Q: What does ML-DFT (r2SCAN) give for Ca in Co at 800 K?
A: The grain-boundary segregation free energy ΔG_seg is -1.47 eV.

Q: What does ML-DFT (r2SCAN) give for orthorhombic KCr2Co4Si9B2 (space group Pnma, orthorhombic)?
A: The shear modulus of elasticity is 97 GPa.

Q: What does ML-r2SCAN+rVV10 give for Si66N19H15 glass (at.%, mass density 2.060 g cm⁻³) (remark: a learned potential made the glass)?
A: The elastic modulus is 90 GPa.

Task: estimate the ML-DFT (r2SCAN) result for the (010) surface of Na6(BO4)(BO3) (space group P-1).
Answer: surface energy σ 0.54 J m⁻²

Q: What does ML-r2SCAN and r2SCAN+rVV10 give for In2Hg15Te15Se3 (space group R3m)?
A: The total (electronic + ionic) dielectric constant is 20.9.

Task: estimate the ML-DFT (r2SCAN) result for the tetragonal Mn3Zn2Ga2Fe4(116) surface (space group I41/amd, tetragonal).
Answer: surface energy σ 1.61 J m⁻²

Q: What does an ML model of a dielectric-dependent hybrid + SOC give for the KNbO3–BaZrxTi1−xO3 (x = 0.75) heterointerface on a (001) Ba0.5Pb0.5TiO3 substrate (remark: this method failed a lab check)?
A: The valence band step from the second layer to the first layer is 0.22 eV.

Q: What does ML-DFT (r2SCAN) give for an Al3Ba electrode on amorphous HfO2 (remark: a learned potential made the glass)?
A: The work per unit area to separate the interface without relaxation is 1.75 J m⁻².